Crystal & Method & Remark & Result \\
\hline
amorphous Al₀.₇Ta₀.₃O₁.₅₄N₀.₁₇/SiGe heterojunction & ML-r²SCAN with hybrid band edges & a learned potential made the glass; this method failed a lab check & ΔEc (Al₀.₇Ta₀.₃O₁.₅₄N₀.₁₇ minus SiGe) 1.45 eV \\
Ba₀.₅Pb₀.₅Hf₀.₂₅Ge₀.₇₅O₃/LaAl₀.₂₅Sc₀.₇₅O₃, pseudomorphic on SrTiO₃(001) & an ML model of a dielectric-dependent hybrid with spin–orbit coupling & this method failed a lab check & conduction band offset (LaAl₀.₂₅Sc₀.₇₅O₃ relative to Ba₀.₅Pb₀.₅Hf₀.₂₅Ge₀.₇₅O₃) 2.58 eV \\